Provenance: each value below was estimated by a machine-learned model emulating the named method, and none was calculated or measured. Some random noise has been added.

Evaluating the neutral complex binding energy for Bi at a site normally held by N next to P on the N sublattice in cubic BN with ML-estimated HSE06 gives 1.17 eV.
The ML-estimated HSE06 defect-defect binding energy for a pair of adjacent defects in zinc-blende AlAs comprising Au at an interstitial site and Co at an interstitial site (remark: all defects neutral) is 1.25 eV.
With ML-estimated HSE06, the defect-defect binding energy for the P-on-Se substitution directly beside an extra Pd atom on the monolayer in monolayer WSe2 (remark: all defects neutral) is 2.3 eV.
Using ML-estimated HSE06, we find that the neutral-state binding energy for Sc at a site normally held by Si next to Sr substituting for Si in 3C-SiC is 0.18 eV.
The ML-estimated HSE06 result for the binding energy of the first-neighbour pair formed by the N interstitial and the B_i defect in tetragonal SrTiO3 (remark: all defects neutral) is 4.3 eV.
For the binding energy of Ag at an interstitial site directly beside a single O vacancy in orthorhombic Si2N2O (remark: all defects neutral), ML-estimated HSE06 yields 2.6 eV.
At the ML-estimated HSE06 level, the pair dissociation energy (energy needed to split the neutral pair into isolated neutral defects) for the 1NN complex of the Ru_In substitutional defect with a single As atom replacing O in bixbyite In2O3 is 0.72 eV.
As for Ta at an interstitial site and H occupying one As site side by side in In0.5Ga0.5As, with In and Ga in alternate (001) planes (the real alloy is mostly random) (remark: all defects neutral), the defect-defect binding energy with ML-estimated HSE06 comes out at about 1.71 eV.
